Estimates from a network trained on simulations for real and hypothetical materials

ML-r²SCAN gives a-SiO2/a-HfO2 (oxide layer: 50% Na + 50% In) (remark: a learned potential made the glass; this method failed a lab check; the HfO2 is largely crystalline) a threshold voltage shift ΔVth of -0.987 V.
ML-r²SCAN gives a-SiO2/a-HfO2 (oxide layer: 75% Ga + 25% Ba) (remark: a learned potential made the glass; this method failed a lab check; the HfO2 is largely crystalline) a threshold voltage shift ΔVth of -0.409 V.
ML-r²SCAN predicts that amorphous SiO2/HfO2 with an oxide layer of 75% Nd and 25% Nb (remark: a learned potential made the glass; this method failed a lab check; the HfO2 is largely crystalline) has a threshold voltage shift ΔVth of -0.431 V.
ML-r²SCAN gives a-SiO2/a-HfO2 (oxide layer: 50% Sn + 50% Ti) (remark: a learned potential made the glass; this method failed a lab check; the HfO2 is largely crystalline) a threshold voltage shift ΔVth of -0.115 V.
ML-r²SCAN gives a-SiO2/a-HfO2 (oxide layer: 75% Pb + 25% Ti) (remark: a learned potential made the glass; this method failed a lab check; the HfO2 is largely crystalline) a threshold voltage shift ΔVth of -0.736 V.
ML-r²SCAN gives amorphous SiO2/HfO2 with a dipole layer of W oxide (10.9×10¹⁴ cations/cm²) (remark: a learned potential made the glass; this method failed a lab check; the HfO2 is largely crystalline) a threshold voltage shift ΔVth of -0.222 V.
ML-r²SCAN gives a-SiO2/a-HfO2 (oxide layer: 50% Gd + 50% Ca) (remark: a learned potential made the glass; this method failed a lab check; the HfO2 is largely crystalline) a threshold voltage shift ΔVth of -0.698 V.
ML-r²SCAN gives a-SiO2/a-HfO2 (oxide layer: 75% C + 25% Ti) (remark: a learned potential made the glass; this method failed a lab check; the HfO2 is largely crystalline) a threshold voltage shift ΔVth of -0.407 V.
ML-r²SCAN gives amorphous SiO2/HfO2 with an oxide layer of 50% La and 50% Ta (remark: a learned potential made the glass; this method failed a lab check; the HfO2 is largely crystalline) a threshold voltage shift ΔVth of -0.363 V.
ML-r²SCAN predicts that a-SiO2/a-HfO2 (oxide layer: 75% Y + 25% Al) (remark: a learned potential made the glass; this method failed a lab check; the HfO2 is largely crystalline) has a threshold voltage shift ΔVth of -0.288 V.
ML-r²SCAN gives a-SiO2/a-HfO2 (oxide layer: 75% Sr + 25% Ta) (remark: a learned potential made the glass; this method failed a lab check; the HfO2 is largely crystalline) a threshold voltage shift ΔVth of -0.932 V.
ML-r²SCAN predicts that a-SiO2/a-HfO2 (oxide layer: 75% Ac + 25% Sr) (remark: a learned potential made the glass; this method failed a lab check; the HfO2 is largely crystalline) has a threshold voltage shift ΔVth of -0.756 V.
ML-r²SCAN gives a-SiO2/a-HfO2 (oxide layer: 75% Sm + 25% Ce) (remark: a learned potential made the glass; this method failed a lab check; the HfO2 is largely crystalline) a threshold voltage shift ΔVth of -0.492 V.
ML-r²SCAN gives a-SiO2/a-HfO2 (oxide layer: 75% Ca + 25% Ce) (remark: a learned potential made the glass; this method failed a lab check; the HfO2 is largely crystalline) a threshold voltage shift ΔVth of -0.752 V.
ML-r²SCAN predicts that amorphous SiO2/HfO2 with an oxide layer of 50% Ga and 50% Sc, at 10.9×10¹⁴ cations/cm² (remark: a learned potential made the glass; this method failed a lab check; the HfO2 is largely crystalline) has a threshold voltage shift ΔVth of -0.034 V.
ML-r²SCAN predicts that the amorphous SiO2/HfO2 interface modified by a layer of terbium oxide (remark: a learned potential made the glass; this method failed a lab check; the HfO2 is largely crystalline) has a threshold voltage shift ΔVth of -0.410 V.
ML-r²SCAN predicts that a-SiO2/a-HfO2 (oxide layer: 75% Ho + 25% W) (remark: a learned potential made the glass; this method failed a lab check; the HfO2 is largely crystalline) has a threshold voltage shift ΔVth of -0.231 V.
ML-r²SCAN predicts that amorphous SiO2/HfO2 with an oxide layer of 75% Ta and 25% Bi (remark: a learned potential made the glass; this method failed a lab check; the HfO2 is largely crystalline) has a threshold voltage shift ΔVth of -0.369 V.
ML-r²SCAN predicts that a-SiO2/a-HfO2 (oxide layer: 75% Ta + 25% V) (remark: a learned potential made the glass; this method failed a lab check; the HfO2 is largely crystalline) has a threshold voltage shift ΔVth of -0.285 V.
ML-r²SCAN gives a-SiO2/a-HfO2 (oxide layer: 50% Al + 50% Hg) (remark: a learned potential made the glass; this method failed a lab check; the HfO2 is largely crystalline) a threshold voltage shift ΔVth of -0.457 V.
ML-r²SCAN predicts that a-SiO2/a-HfO2 (oxide layer: 50% Ba + 50% U) (remark: a learned potential made the glass; this method failed a lab check; the HfO2 is largely crystalline) has a threshold voltage shift ΔVth of -0.599 V.
ML-r²SCAN predicts that a-SiO2/a-HfO2 (oxide layer: 50% Pb + 50% Sr) (remark: a learned potential made the glass; this method failed a lab check; the HfO2 is largely crystalline) has a threshold voltage shift ΔVth of -1.103 V.
ML-r²SCAN predicts that a-SiO2/a-HfO2 (oxide layer: 50% Gd + 50% W) (remark: a learned potential made the glass; this method failed a lab check; the HfO2 is largely crystalline) has a threshold voltage shift ΔVth of -0.251 V.
ML-r²SCAN predicts that a-SiO2/a-HfO2 (oxide layer: 75% Ag + 25% Ta) (remark: a learned potential made the glass; this method failed a lab check; the HfO2 is largely crystalline) has a threshold voltage shift ΔVth of -0.857 V.
ML-r²SCAN gives a-SiO2/a-HfO2 (oxide layer: 75% La + 25% Ag) (remark: a learned potential made the glass; this method failed a lab check; the HfO2 is largely crystalline) a threshold voltage shift ΔVth of -0.815 V.
ML-r²SCAN predicts that a-SiO2/a-HfO2 (oxide layer: 50% Ce + 50% Te) (remark: a learned potential made the glass; this method failed a lab check; the HfO2 is largely crystalline) has a threshold voltage shift ΔVth of -0.630 V.
ML-r²SCAN gives an amorphous SiO2/HfO2 stack with an oxide layer whose cations are 50% europium and 50% niobium at a combined areal density of 3.6×10¹⁴ cm⁻² (remark: a learned potential made the glass; this method failed a lab check; the HfO2 is largely crystalline) a threshold voltage shift ΔVth of -0.236 V.
ML-r²SCAN predicts that a-SiO2/a-HfO2 (oxide layer: 50% Ta + 50% Sm) (remark: a learned potential made the glass; this method failed a lab check; the HfO2 is largely crystalline) has a threshold voltage shift ΔVth of -0.245 V.
ML-r²SCAN gives an amorphous SiO2/HfO2 stack with an oxide layer whose cations are 50% silver and 50% scandium at a combined areal density of 10.9×10¹⁴ cm⁻² (remark: a learned potential made the glass; this method failed a lab check; the HfO2 is largely crystalline) a threshold voltage shift ΔVth of -0.736 V.
ML-r²SCAN predicts that a-SiO2/a-HfO2 (oxide layer: 75% Gd + 25% Be) (remark: a learned potential made the glass; this method failed a lab check; the HfO2 is largely crystalline) has a threshold voltage shift ΔVth of -0.352 V.
ML-r²SCAN gives a-SiO2/a-HfO2 (oxide layer: 50% Lu + 50% Pa) (remark: a learned potential made the glass; this method failed a lab check; the HfO2 is largely crystalline) a threshold voltage shift ΔVth of -0.093 V.
ML-r²SCAN gives a-SiO2/a-HfO2 (oxide layer: 50% Li + 50% Ho) (remark: a learned potential made the glass; this method failed a lab check; the HfO2 is largely crystalline) a threshold voltage shift ΔVth of -0.658 V.